Estimates only: a machine-learned model predicted what each named method would give, and no value below is a calculation or measurement. Some random noise has been added.

For a single C interstitial at the interface of Si(100) with an overlayer of BaSi6 (remark: an idealized interface), the ML-r²SCAN dopant segregation energy is -2.3 eV.
Estimated complex binding energy (positive if bound) for neutral defects for a complex of interstitial Ni and a substitutional B dopant in Si-I (ML-HSE): 1.1 eV.
In this work, the dopant segregation energy for an interface between a-La2O3 and Si(100) containing P at a site normally held by Si (remark: an idealized interface; a learned potential made the glass) at the ML-r²SCAN level is -0.2 eV.
For reference, the ML-r²SCAN bulk-to-interface transfer energy (dopant energy at the best interface site minus that in the semiconductor) for a single N atom replacing Si at the boundary between Si(100) and a film of a-In0.8Nb0.2O1.7 (remark: an idealized interface; a learned potential made the glass) is about -1.9 eV.
ML-r2SCAN+rVV10 predicts the work of separation after relaxation for Co(0001) on La2SiO5(100) with 1.3e15 H atoms per square centimetre trapped beneath the film (remark: this method failed a lab check: a work of adhesion's change between two substrates) to be 0.7 J/m^2.
According to ML-HSE, the pairing energy for neutral defects (energy cost of separating the pair) for the Pd–W complex (Pd$_{\mathrm{Ge}}$–W$_{\mathrm{Si}}$) in zinc-blende SiGe (#216, ordered alloy) equals 0.6 eV.
Evaluating the interfacial work of separation for Rh(111) bonded to MoN(10-11) with 8.5e14 atoms/cm² of S in between (remark: this method has passed no lab check, and failed one on pairs that react) with ML-r2SCAN+rVV10 gives 2.2 J/m^2.
Note that the ML-HSE binding energy (positive if they attract) (between neutral defects) for a complex of Br replacing Te and P replacing Te in TeZn is 1.9 eV.
If ML-r²SCAN is used for Ag(111) on tetragonal zirconia-type ZrO2(001) with 1.0e15 F atoms per square centimetre trapped beneath the film (remark: not checked against measurements), the resulting separation energy per unit area (after relaxation, impurity kept on the side that minimizes the energy) is 1.1 J/m^2.
The work of separation for Au(111) on polar orthorhombic hafnia-type ZrO2(110) with B at 0.20 monolayer coverage between them (remark: this method failed a lab check: a work of adhesion's change between two substrates), according to ML-r2SCAN+rVV10, is 1.6 J/m^2.
For reference, the ML-r²SCAN work of adhesion (energy per area to part the interface into relaxed surfaces, leaving the impurity where the energy is lower) for the TiAl(101)/Ti2N(101) junction incorporating 2.6 B atoms per square nanometre (remark: not checked against measurements) is 3.4 J/m^2.
For Cr(110) deposited over a sheet density of 1.1e15 H atoms per cm² on NiGe(011) (remark: not checked against measurements), the work of separation (relaxed, with the impurity staying on whichever surface gives the lower energy) at the ML-r²SCAN level of theory is 1.68 J/m^2.
This section concerns Ru(0001) on Ta2C(01-12) with 3.3e14 atoms/cm² of F trapped beneath the film (remark: this method has passed no lab check, and failed one on pairs that react), whose interfacial work of separation (both surfaces relaxed, impurity retained by the one that binds it more strongly) in ML-r2SCAN+rVV10 is 3.1 J/m^2.
